All results below come from a machine-learned surrogate that estimates what the named method would give; none is a calculation or measurement. Some random noise has been added.

Result for the Rh(001)-on-Ti2N(111) (anti-rutile structure) interface carrying 6.2 atoms/nm² of Ti (remark: not checked against measurements), ML-r2SCAN level, relaxed separation work (lower of the values for leaving the impurity on the film or on the substrate): 2.67 J/m².
Note on C40-type TaSi2(11-21) coated with Pb(001), with 8.7 atoms/nm² of Si at the boundary (remark: not checked against measurements): interfacial work of separation (both surfaces relaxed, impurity retained by the one that binds it more strongly) with ML-r2SCAN is about 0.7 J/m2.
[ML-r2SCAN] The relaxed separation energy per unit area for In(101) in contact with polar orthorhombic hafnia-type HfO2(100) across an interface containing B at an areal density of 7.9 nm^-2 (remark: not checked against measurements) is 0.5 J/m2.
The defect-pair binding energy (all species neutral, positive for attraction) obtained with ML-HSE06 for the Te vacancy directly beside Co substituting for Zn in zinc-blende ZnTe is about 0.5 eV.
We consider Te on the Ge sublattice at the plane of contact between RhSi (FeSi type) and Ge(001) (remark: an idealized interface), for which the ML-r2SCAN best-site segregation energy (interface minus semiconductor interior) is -2.17 eV.
In the ML-HSE06 description of germanium containing one Cd atom in place of a host Ge atom and a single As atom replacing Ge as nearest neighbours, the pair binding strength (energy by which the neutral pair lies below its separate neutral constituents) is about 1.5 eV.
With ML-r2SCAN, the segregation energy (dopant energy at the best interface site minus that inside the semiconductor) for substitutional Zn at the plane of contact between Mg (hcp) and Si(110) (remark: an idealized interface) is about -1.1 eV.
For baddeleyite-type HfO2(111) coated with Cu(111), with 12.3 Mn atoms per square nanometre at the boundary (remark: not checked against measurements), the ML-r2SCAN relaxed film-substrate work of separation is 2.1 J/m².
For tetragonal zirconia-type HfO2(001) covered first with N at 9.4 atoms per nm² and then with Co(0001) (remark: not checked against measurements), ML-r2SCAN gives the relaxed separation energy per unit area as 0.5 J/m².
ML-HSE06 predicts the neutral-pair binding energy (positive when the pair is more stable than its separate neutral parts) for the nearest-neighbour pair of P substituting for Ge and vanadium on the Ge sublattice in SiGe, ordered as zinc blende (the real alloy is random) to be about 0.4 eV.
